1. HfTi8ZnPd3 [P4/mmm]: ML-DFT-r2SCAN imaginary part of the dielectric constant due to interband transitions at 3 eV 12.5